Surrogate-model predictions

| Formula | System | Theory | Fermi-level-dependent binding energy at mid-gap [eV] |
|---|---|---|---|
| monoclinic HfO2 | nearest-neighbour configuration of an extra H atom between lattice sites and the Fe_Hf substitutional defect | ML-predicted HSE06 | 0.56 |